crystal & symmetry & functional & energy of formation [eV per atom] \\
\hline
La₅Ag₂Sn & I4/mmm & ML-r2SCAN & -0.36 \\